Properties predicted by machine learning for materials that may not exist (not simulated directly).

1. orthorhombic As5 In1 La6 [Cmmm]: ML-r²SCAN ρλ product along the best axis 35 ×10⁻¹⁶ Ω m²
2. Zn3Co2Rh4 [C2/m]: ML-r²SCAN ρλ product along the best axis 11 ×10⁻¹⁶ Ω m²
3. tetragonal Pt1 Si1 Zr4 [P4/mcc]: ML-r²SCAN ρλ product along the best axis 14 ×10⁻¹⁶ Ω m²
4. rhombohedral Ba1 Mg3 Y4 [R-3m]: ML-r²SCAN ρλ product along the best axis 21 ×10⁻¹⁶ Ω m²
5. orthorhombic Ag6 Co4 Hf1 Rh10 Zr3 [F222]: ML-r²SCAN ρλ product along the best axis 17 ×10⁻¹⁶ Ω m²
6. tetragonal Hf2 In1 Nb3 Sb4 [P-4m2]: ML-r²SCAN ρλ product along the best axis 23 ×10⁻¹⁶ Ω m²
7. VW3Se5S3 [R3m]: ML-r²SCAN+rVV10 ρλ product along the best axis 195 ×10⁻¹⁶ Ω m²
8. tetragonal Pt2 Sb4 Sr1 [I4/mmm]: ML-r²SCAN ρλ product along the best axis 19 ×10⁻¹⁶ Ω m²
9. tetragonal Al2 Ni1 Sc2 [P4/mbm]: ML-r²SCAN ρλ product along the best axis 11 ×10⁻¹⁶ Ω m²
10. tetragonal Fe9 Pt2 Ru3 Zr16 [I4mm]: ML-r²SCAN ρλ product along the best axis 17 ×10⁻¹⁶ Ω m²
11. CaRhGe2 [Cmcm]: ML-r²SCAN ρλ product along the best axis 11 ×10⁻¹⁶ Ω m²
12. LuZrMnB6 [P6mm]: ML-r²SCAN ρλ product along the best axis 23 ×10⁻¹⁶ Ω m²
13. Sc2MgRh4Pd [P4/mmm]: ML-r²SCAN ρλ product along the best axis 11 ×10⁻¹⁶ Ω m²
14. monoclinic Ba3 Ca2 [C2/c]: ML-r²SCAN ρλ product along the best axis 71 ×10⁻¹⁶ Ω m²
15. hexagonal Mg12 Pd7 Sr2 [P-6]: ML-r²SCAN ρλ product along the best axis 14 ×10⁻¹⁶ Ω m²
16. monoclinic Au4 Ba8 Mg1 [C2/m]: ML-r²SCAN ρλ product along the best axis 36 ×10⁻¹⁶ Ω m²